| Crystal | Functional | Interfacial energy σ [J m⁻²] |
|---|---|---|
| Sb–F-terminated diamond(001) interface | ML-r²SCAN | -3.24 |
| ErAs–ZnSe(001) interface | ML-r²SCAN | -0.25 |
| Tb–GaN(10-10) interface | ML-r²SCAN | -2.52 |
| TaS2–AlAs(001) interface | ML-r²SCAN | 0.34 |